Approximate values from a learned model for materials that may not exist (not calculations):

With ML-DFT-r2SCAN, we obtain for Rh10Sn8In3Mg10 (space group C2/m) an estimated band-gap energy of 0.0 eV.
With ML-DFT-r2SCAN, we obtain for the (100) surface of Tc5FeRh2 (space group I-4) a surface energy σ of 2.8 J m-2.
With ML-DFT-r2SCAN, we obtain for barium dissolved at low concentration in elemental iron (Fe) (space group I-43m) an enthalpy of solution from the pure element of 5.7 eV.
Calculations on Na2CdZn3Ga2S8 (space group P1) with ML-DFT-r2SCAN yield a shear modulus G of 21 GPa.
Calculations on ScAsS3 (space group Pnma) with ML-r2SCAN+rVV10 yield a me* of 0.5 m0.
Calculations on Zn4SiGeAs3P3 (space group P4/mmm) with ML-DFT-r2SCAN yield a plasma frequency of 3.8 eV.
Calculations on amorphous Ge15S81Te4 with ML-r2SCAN+rVV10 (remark: a learned potential made the glass) yield a formation energy E_f of -0.1 eV per atom.
Calculations on amorphous Y68Zr32 oxide with ML-r2SCAN+rVV10 (remark: a learned potential made the glass) yield a formation energy E_f of -3.8 eV per atom.
With ML-DFT-r2SCAN, we obtain for TlCdN3O6 (space group R3) a high-frequency dielectric constant ε∞ (r2SCAN) of 3.3.
With ML-DFT-r2SCAN, we obtain for Ga2NiZr (space group I4mm) a plasma frequency of 3.1 eV.
With ML-r2SCAN+rVV10, we obtain for ScMoSbO6 (space group Pbca) an effective mass (holes) of 4 m0.
Calculations on Li on the Pb site in Ti2ZrPb3O9 (space group Pmm2) (Δμ at the growth limit of lowest defect ΔHf) with ML-r2SCAN with HSE06 band edges (remark: further charges may be stable) yield an E_form (EF at midgap) of 0.2 eV.
Calculations on Te0.44Ge0.28As0.22Ga0.06 glass with ML-DFT-r2SCAN (remark: a learned potential made the glass) yield a dielectric constant κ (static) of 22.
Calculations on Sc6Ni5O14 (space group P21/c) with ML-DFT-r2SCAN yield a static relative permittivity of 16.
Calculations on amorphous Si22Sb5Te73 with ML-r2SCAN+rVV10 (remark: a learned potential made the glass) yield a dens. of 4.8 g cm⁻³.
With ML-DFT-r2SCAN, we obtain for VTi3La2O10 (space group C222) a formation energy per atom of -3.4 eV per atom.